Machine-learning estimates, not calculations

bixbyite In$_{2}$O$_{3}$, N$_{O}$–K$_{i}$ complex / ML-DFT-HSE06 / pairing energy (> 0 is attractive) for E$_{F}$ at midgap -0.34 eV
wurtzite GaN (space group P63mc), interstitial Na next to interstitial Ni / ML-predicted DFT-HSE06 (remark: shallow levels aren't counted) / (2+/1+) CTL above the VBM 1.35 eV